Surrogate-model predictions

Au(100) on a SrAg5(10-10) substrate was studied in surrogate r2SCAN+rVV10, where its work of separation equals 2.44 J/m².

InAs(110) on a NaMgF3(001) substrate was studied in surrogate r2SCAN+rVV10, where its work of separation equals 0.35 J/m².

Cu2ZnSnSe4(100) on a SrO(100) substrate was studied in surrogate r2SCAN+rVV10, where its work of separation equals 0.38 J/m².

Within surrogate r2SCAN+rVV10, W2B(211) on a Li(100) substrate is found to have a work of separation of 2.46 J/m².

Fm-3m Ni(110) on F-43m InP(110) was studied in surrogate r2SCAN+rVV10 (remark: this method failed a lab check: work of separation), where its work of separation equals 3.12 J/m².

Li(110) on a Nb5Ge3(211) substrate was studied in surrogate r2SCAN+rVV10, where its work of separation equals 2.05 J/m².

Within surrogate r2SCAN+rVV10, NiAl(110) on Nb2O5(110) (B-type pentoxide structure) (remark: this method failed a lab check: a work of adhesion's change between two substrates) is found to have a work of separation of 0.95 J/m².

Within surrogate r2SCAN+rVV10, ilmenite-type CaSnO3(01-12) on a SrAl4O7(100) substrate is found to have a work of separation of 1.05 J/m².

Fm-3m InTe(100) on P63/mmc AlTi4N3(0001) was studied in surrogate r2SCAN+rVV10, where its work of separation equals 2.71 J/m².

Within surrogate r2SCAN+rVV10, HfH2(101) on a NiSi(001) substrate is found to have a work of separation of 2.85 J/m².

ZrW2(100) on a NbSb2(10-1) substrate was studied in surrogate r2SCAN+rVV10, where its work of separation equals 2.89 J/m².

Within surrogate r2SCAN+rVV10, NaMgF3(010) on a La2Sn2O7(100) substrate is found to have a work of separation of 0.89 J/m².

Hf2Si(001) on a PtIn2(110) substrate was studied in surrogate r2SCAN+rVV10, where its work of separation equals 3.11 J/m².

Within surrogate r2SCAN+rVV10, Sn(100) on an Al(110) substrate is found to have a work of separation of 1.25 J/m².

Ta2B(001) on a NdN(100) substrate was studied in surrogate r2SCAN+rVV10 (remark: this method failed a lab check: work of separation), where its work of separation equals 2.81 J/m².

Within surrogate r2SCAN+rVV10, PbSe(100) on a Sc2Si2O7(110) substrate is found to have a work of separation of 0.37 J/m².

CuAu(110) on an IrO2(100) substrate was studied in surrogate r2SCAN+rVV10, where its work of separation equals 2.04 J/m².

ZrRh3(111) on an Yb(110) substrate was studied in surrogate r2SCAN+rVV10, where its work of separation equals 2.64 J/m².

Within surrogate r2SCAN+rVV10, tetragonal PbTiO3(100) on a CeO2(110) substrate is found to have a work of separation of 1.84 J/m².

Within surrogate r2SCAN+rVV10, ThNi2(0001) on an YGe(010) substrate is found to have a work of separation of 3.29 J/m².

Within surrogate r2SCAN+rVV10, P42/mnm RuO2(100) on I4/mmm TiGa3(112) is found to have a work of separation of 3 J/m².

Nb(110) on N-ended TaN(11−21) (ε-TaN structure) was studied in surrogate r2SCAN+rVV10 (remark: this method has passed no lab check, and failed one on pairs that react), where its work of separation equals 3.98 J/m².

Fe3Al(110) on an Ag(111) substrate was studied in surrogate r2SCAN+rVV10, where its work of separation equals 2.71 J/m².

TaS3(10-1) on a HfH2(112) substrate was studied in surrogate r2SCAN+rVV10, where its work of separation equals 2.25 J/m².

SrBi2O4(100) on a PbSe(100) substrate was studied in surrogate r2SCAN+rVV10, where its work of separation equals 0.32 J/m².

SrGa4(101) on a tetragonal GeO2(100) substrate was studied in surrogate r2SCAN+rVV10 (remark: this method failed a lab check: work of separation), where its work of separation equals 1.14 J/m².

Fe(100) on a KO(010) substrate was studied in surrogate r2SCAN+rVV10 (remark: this method failed a lab check: work of separation), where its work of separation equals 1.61 J/m².

Within surrogate r2SCAN+rVV10, Co2FeAl(110) on a CoCr2O4(110) substrate (remark: this method failed a lab check: work of separation) is found to have a work of separation of 1.89 J/m².

Within surrogate r2SCAN+rVV10, Ti2AlC(0001) on a LiPd(0001) substrate is found to have a work of separation of 4.49 J/m².

I4/mcm Hf2Si(101) on P4/nmm PrOI(001) was studied in surrogate r2SCAN+rVV10 (remark: this method failed a lab check: work of separation), where its work of separation equals 0.45 J/m².

Within surrogate r2SCAN+rVV10, P4/nmm AgLaOS(102) on Cmcm AgCuS(010) is found to have a work of separation of 0.56 J/m².

Within surrogate r2SCAN+rVV10, TiN(100) on a HfTe3(001) substrate is found to have a work of separation of 1.16 J/m².